README: all listed values are machine-learned estimates of what the stated method would give and should not be cited as calculations or measurements. Some random noise has been added.

Using ML-predicted HSE06, we find that the binding energy (cost of moving the two defects far apart, all species neutral) for an interstitial O atom with the Pd_i defect as its nearest neighbour in zinc-blende CdTe is 0.9 eV.
Result for the Au interstitial next to As at a site normally held by S in bulk 2H-WS2, ML-predicted HSE06 level, pair dissociation energy (energy needed to split the neutral pair into isolated neutral defects): 1.0 eV.
What does ML-predicted HSE06 give for the defect-pair binding energy (all species neutral, positive for attraction) of Se on the O sublattice adjacent to the Zr interstitial in crystalline InGaZnO4, with Ga and Zn ordered in rows? 0.0 eV.
For reference, the ML-predicted HSE06 association energy (energy released on pairing, with all species neutral) for the Ta interstitial and the P-on-Si substitution in adjacent positions in the 3C-SiC lattice is about 0.7 eV.
Within the ML-predicted HSE06 approximation, the neutral-state binding energy for Si on the As sublattice and substitutional Sb on the As site in adjacent positions in the zinc-blende BAs lattice takes the value 0.3 eV.
Turning to substitutional Te on the As site as a nearest neighbour of a single Zn atom replacing Ga in zinc-blende GaAs, the ML-predicted HSE06 neutral complex binding energy amounts to about 2.0 eV.
